In place of calculations or measurements, all entries below give a machine-learned model's estimate of what the named method would yield. Some random noise has been added.

For a system consisting of the EuSi<sub>2</sub>/Si(110) interface with F at an interstitial site (remark: an idealized interface), the surrogate r²SCAN segregation energy is -2.8 eV.
The surrogate r²SCAN number for the work of separation (relaxed separated slabs minus the joined interface, per unit area, with the impurity on its preferred side) of MoN(0001) coated with In(101), with 0.85 ML of B at the boundary (remark: not checked against measurements) is about 0.5 J m-2.
Checked the surrogate HSE06 interstitial trapping energy (energy before capture minus energy after, neutral charge states throughout) for the defect in diamond-cubic Ge (Fd-3m) made by adding Cu at an interstitial site to the vacancy-centred Sn3V cluster and got about 2.3 eV.
If surrogate r2SCAN+rVV10 is used for SnO<sub>2</sub>(101) covered first with a sheet density of 1.1e15 Cl atoms per cm² and then with Sn(100) (remark: this method failed a lab check: a work of adhesion's change between two substrates), the resulting relaxed separation energy per unit area is 0.89 J m-2.
For Au(001) deposited over an amount of Cl equivalent to 0.83 ML on rutile-structured SiO<sub>2</sub>(110) (remark: not checked against measurements), the interfacial work of separation (both surfaces relaxed, impurity retained by the one that binds it more strongly) at the surrogate r²SCAN level of theory is about 0.0 J m-2.
The surrogate r2SCAN+rVV10 value of the interfacial work of separation for Re(0001) deposited over N at a dose of 9.9e14 cm^-2 on MoO<sub>2</sub>(010) (remark: this method has passed no lab check, and failed one on pairs that react) is 0.6 J m-2.
For a system consisting of the YGa<sub>2</sub> (relaxed from COD 1523117)/Si(111) interface with a single In atom replacing Si (remark: an idealized interface), the surrogate r²SCAN segregation energy (negative when the best interface site is more stable than a site inside the semiconductor) is -1.4 eV.
Note on the interface between Pd(001) and Y<sub>2</sub>SiO<sub>5</sub>(-111) containing 11.9 atoms/nm² of O (remark: not checked against measurements): relaxed adhesion energy (work per area to split the interface, minimized over which surface keeps the impurity) with surrogate r²SCAN is 0.47 J m-2.
